{"formula": "Ni3AgRu8Pt32", "sg": "Im-3m", "xc": "ML-r²SCAN", "cell volume per atom [Å³/atom]": 15}
{"formula": "Bi₂Cu₂V₃Nb₄Rb₃O₂₃", "sg": "C2/c, #15", "xc": "ML-r²SCAN", "cell volume per atom [Å³/atom]": 14}
{"formula": "Ba₂Sr₂Ag₁₀PPd₄", "sg": "Pmmm, #47", "xc": "ML-r²SCAN", "cell volume per atom [Å³/atom]": 22}
{"formula": "SnTiO₄", "sg": "P6̄, #174", "xc": "ML-HSE", "cell volume per atom [Å³/atom]": 11}
{"formula": "Sn₃Ni₄Co₂Ge₁₈", "sg": "I4/m, #87", "xc": "ML-r²SCAN", "cell volume per atom [Å³/atom]": 18}
{"formula": "PbO₂NH₈I₂Cl", "sg": "P1̄, #2", "xc": "ML-optB86b-vdW", "cell volume per atom [Å³/atom]": 16}
{"formula": "Al₇CrMn₁₆C₈", "sg": "P6̄m2, #187", "xc": "ML-GGA-PBEsol", "cell volume per atom [Å³/atom]": 10.2}
{"formula": "TcKPO₅", "sg": "P321, #150", "xc": "ML-HSE", "cell volume per atom [Å³/atom]": 14}